A fitted model's guesses for possibly hypothetical materials (not first-principles results).

ML-DFT (r2SCAN) run on F in hcp Co at 600 K finished: free energy of segregation to grain boundaries = -1.1 eV